Surrogate-model predictions

estimated r2SCAN+rVV10 run on Sr(0001) [P6_3/mmc]/Nb3Ge(110) [Pm-3n] finished: W_sep = 2.1 J m⁻²
estimated r2SCAN+rVV10 run on InGaZnO4(11-20) [R3m]/Ca2PI(0001) [R-3m] finished: W_sep = 0.3 J m⁻²
estimated r2SCAN+rVV10 run on CuPd(110) on TiSi(110) (FeB structure) (remark: this method has passed no lab check, and failed one on pairs that react) finished: W_sep = 3.4 J m⁻²
estimated r2SCAN+rVV10 run on Os(0001) [P6_3/mmc]/Sr3Sn2O7(100) [Cmcm] (remark: this method failed a lab check: work of separation) finished: W_sep = 0.9 J m⁻²
estimated r2SCAN+rVV10 run on NbRh3(100) [Pm-3m]/HfMo2(111) [Fd-3m] finished: W_sep = 5.6 J m⁻²
estimated r2SCAN+rVV10 run on Nb2Se(001) [C2/m]/FeSe2(010) [Pnnm] (remark: this method failed a lab check: work of separation) finished: W_sep = 0.8 J m⁻²
estimated r2SCAN+rVV10 run on Pm-3n V3Sn(110) on F-43m BeS(110) (remark: this method failed a lab check: work of separation) finished: W_sep = 2.6 J m⁻²
estimated r2SCAN+rVV10 run on DyH2(111) [Fm-3m]/Ti3SiC2(0001) [P6_3/mmc] finished: W_sep = 2.9 J m⁻²
estimated r2SCAN+rVV10 run on Pd3Sn(100) [Pm-3m]/InP(100) [F-43m] (remark: this method failed a lab check: work of separation) finished: W_sep = 3.2 J m⁻²
estimated r2SCAN+rVV10 run on Ta3B2(100) [P4/mbm]/PtAl(111) [P2_13] finished: W_sep = 4.8 J m⁻²
estimated r2SCAN+rVV10 run on P63/mmc Mg(10-10) on I4/mmm Ba2ZnN2(101) (remark: this method failed a lab check: work of separation) finished: W_sep = 0.7 J m⁻²
estimated r2SCAN+rVV10 run on P63/mmc Li3As(0001) on F-43m CuCl(100) finished: W_sep = 1 J m⁻²
estimated r2SCAN+rVV10 run on In(101) [I4/mmm]/KInTe2(100) [I4/mcm] (remark: this method failed a lab check: work of separation) finished: W_sep = 0.4 J m⁻²
estimated r2SCAN+rVV10 run on Mo2B(001) [I4/mcm]/YSi2(001) [I4_1/amd] finished: W_sep = 5.3 J m⁻²
estimated r2SCAN+rVV10 run on Mg(10-11) [P6_3/mmc]/LaGa2(10-12) [P6/mmm] finished: W_sep = 1.6 J m⁻²
estimated r2SCAN+rVV10 run on Pm-3m TlCl(100) on F-43m LiAlSi(100) finished: W_sep = 0.7 J m⁻²
estimated r2SCAN+rVV10 run on Ta2B(101) [I4/mcm]/Ca2Si(100) [Pnma] (remark: this method failed a lab check: work of separation) finished: W_sep = 2 J m⁻²
estimated r2SCAN+rVV10 run on Cmcm YSi(111) on Pm-3m HoMg(110) finished: W_sep = 2 J m⁻²
estimated r2SCAN+rVV10 run on PrH2(111) [Fm-3m]/Bi(01-12) [R-3m] finished: W_sep = 1.1 J m⁻²
estimated r2SCAN+rVV10 run on P-31m Ta2N(10-10) on I4/mmm TiAl3(112) finished: W_sep = 3.8 J m⁻²
estimated r2SCAN+rVV10 run on ScF3(100) [Pm-3m]/SrHBr(001) [P4/nmm] finished: W_sep = 0.4 J m⁻²
estimated r2SCAN+rVV10 run on Pt(110) [Fm-3m]/ThGe(100) [Fm-3m] finished: W_sep = 4.2 J m⁻²
estimated r2SCAN+rVV10 run on ZrCoBi(110) [F-43m]/CuCl(110) [F-43m] finished: W_sep = 1.2 J m⁻²
estimated r2SCAN+rVV10 run on AgLaOS(001) [P4/nmm]/Ta2O5(100) [C2/c] finished: W_sep = 0.8 J m⁻²